Learned estimates of DFT results for possibly hypothetical materials (not simulated directly)

ML-r²SCAN gives a-Fe–Ga–Zr–P (49 at.% Fe, 12 at.% Ga, 6 at.% Zr and 33 at.% P) (remark: a learned potential made the glass; the modulus is about 15% above a fully relaxed glass's) an elastic modulus (E) of 138 GPa.